# Predictions of a model fitted to DFT for real and hypothetical materials (not first-principles results)

## tetragonal CaAgZnSi2 (I-4m2)
ML-r2SCAN results
bulk modulus B0: 83 GPa

## NbV2Pt8 (C2/m)
ML-PBEsol results
bulk modulus B0: 277 GPa

## cubic Al7Sb9 (F-43m)
ML-r²SCAN+rVV10 results
bulk modulus B0: 50 GPa

## rhombohedral Ba9Ca3Mg5Ag3Pt3 (R3m)
ML-r2SCAN results
bulk modulus B0: 19 GPa

## monoclinic Zr3InCu4Si4 (C2/m)
ML-r2SCAN results
bulk modulus B0: 140 GPa

## monoclinic Sr2Mo2Pb2C (C2/m)
ML-r2SCAN results
bulk modulus B0: 57 GPa

## orthorhombic ZrNiO (Pnma)
ML-LDA results
bulk modulus B0: 204 GPa

## orthorhombic Nb70Ag2Pd5Pt3 (Pmmm)
ML-r2SCAN results
bulk modulus B0: 185 GPa

## tetragonal Ba7Cd2Cu4Hf4O21 (I-4m2)
ML-r2SCAN results
bulk modulus B0: 126 GPa

## cubic RbRh2 (P4_332)
ML-r²SCAN+rVV10 results
bulk modulus B0: 80 GPa

## monoclinic Sr8IrIn2 (C2/m)
ML-r2SCAN results
bulk modulus B0: 21 GPa

## orthorhombic ZrZn2Fe3Ni3Pd9 (Cmmm)
ML-r2SCAN results
bulk modulus B0: 178 GPa